crystal, space group, system, theory, remark, result
Ir(001)/YPO4(100) (zircon type) interface, -, -, ML-r2SCAN+rVV10, this method failed a lab check, work of separation 1.02 J/m²
Nd2O2Se(0001) [P-3m1] with a RbCaF3(100) [Pm-3m] overlayer, -, -, ML-r2SCAN+rVV10 with HSE06 band edges, 4f levels left out, valence offset (film less substrate) -4.96 eV
Lu9LiNaAs3S10, "P2_1/m, monoclinic", -, ML-HSE06 hybrid DFT, -, estimated band gap 0.83 eV
Na2Ag3H15C15N20O10, "P-1, triclinic", -, ML-r2SCAN+rVV10, -, hole mass 11.8 m_e
Sr2TaO7P, "Cm, monoclinic", -, ML-r2SCAN meta-GGA, -, hole mass 4.8 m_e
diamond(111) covered by ScAu, -, -, ML-r2SCAN with HSE06 band edges, this method failed a lab check, electron barrier 4.18 eV
barium vanadium chromium boride BaVCr2B6, "Immm, orthorhombic", -, ML-r2SCAN meta-GGA, -, resistivity at 300 K 42.0 μΩ cm
CoAsO3, "P-31m, trigonal", -, ML-r2SCAN meta-GGA, -, mean electron effective mass 2.64 electron masses
AlGaN2(000-1) covered by LaSn3, -, -, ML-r2SCAN meta-GGA, -, interface energy 1.11 J/m²
Zn4Dy3LaRb4S12, "Cmcm, orthorhombic", -, ML-r2SCAN and r2SCAN+rVV10, -, electronic permittivity 4.68
"Al0.6875Ga0.3125P0.5625Sb0.4375/Ga0.75Al0.25P, (001) orientation, at the in-plane lattice constant of GaAs", -, -, ML-HSE06 with spin–orbit coupling, this method failed a lab check, hole barrier from the first layer into the second 0.53 eV
"Cu(111) [Fm-3m]/AgScO2(11-20) [R-3m] contact, coincidence cell 4", -, -, ML-r2SCAN+rVV10 with HSE06 band edges, this method failed a lab check, electron barrier 1.51 eV
zirconium germanide ZrGe, "I4_1/amd, tetragonal", (114) surface plane, ML-r2SCAN meta-GGA, -, surface energy 1.38 J/m²
amorphous SiO2/HfO2 with a dipole layer of P oxide (3.6×10¹⁴ cations/cm²), -, -, ML-r2SCAN meta-GGA, a learned potential made the glass; this method failed a lab check; the HfO2 is largely crystalline, threshold shift -0.478 V
BiOBr monolayer on a CuZn(110) electrode, -, -, ML-r2SCAN+rVV10, -, unrelaxed work of separation 0.31 J/m²
amorphous zirconium hafnium silicon strontium oxynitride (Zr0.58Hf0.17Si0.13Sr0.12O1.414N0.31), -, -, ML-r2SCAN with HSE06's shift, a learned potential made the glass; this method failed a lab check, estimated Tauc gap 3.94 eV